RbV(HAsO3)2 (Cmc21) / ML-r2SCAN+U / m$_{e}$* (DOS) 6.6 m_e
Ag2GeO3 (C2/c), (40-1) surface / ML-r²SCAN / predicted band gap energy at the crystal face 0.40 eV
Ru$_{2}$LaSr$_{3}$O$_{9}$ (P2$_{1}$/c) / ML-r²SCAN / Poisson's ratio 0.333
C$_{8}$H$_{6}$N$_{2}$S$_{4}$ (C222$_{1}$) / ML-HSE / predicted E$_{g}$ (with SOC) 3.36 eV
Tl$_{8}$H$_{7}$FO$_{3}$ (Pc) / ML-HSE / predicted E$_{g}$ (with SOC) 2.01 eV
PbCd$_{3}$Tl$_{3}$Br$_{10}$F (R3m) / ML-r2SCAN shifted to the HSE06 gap+SOC / birefringence in the long-wavelength limit 0.029
CdN$_{2}$H$_{6}$I$_{2}$ (C2/m) / ML-r2SCAN+SOC / spin-orbit-induced spin splitting in the conduction band 0.0 meV
Ga$_{4}$HgP$_{4}$O (R3m) / ML-r²SCAN / highest infrared-active longitudinal optical mode frequency 545 1/cm
K4ZnSi2O7 (No. 2) / ML-r²SCAN / m$_{e}$* (DOS) 0.49 m_e
In$_{9}$Pd$_{3}$Ca$_{2}$ (Cmcm) / ML-r²SCAN / reflectance (λ = 650 nm) 66.6 %
AlCo$_{2}$Si$_{2}$ (P$\bar{3}$m1) / ML-r²SCAN / phonon contribution to the Helmholtz free energy (T = 298 K) 26 meV per atom
V$_{2}$TlCsO$_{6}$ (C2/c) / ML-r2SCAN shifted to the HSE06 gap / V$_{d}$ 19.5
MnSr2S4 (Cmmm) / ML-r²SCAN / total magnetic moment per atom 0.001 μ_B/atom
Tl2Ca3O6 (Pbam), at 300 K / ML-r²SCAN / heat-capacity-weighted mean anharmonic linewidth relative to frequency (%) 4.05
AcPO4 (P6222) / ML-r2SCAN+SOC / hole-band spin splitting 2.26 meV
Zr2VN2 (C2/m) / ML-r²SCAN / ε$_{2}$^inter(0.75 eV) 35.1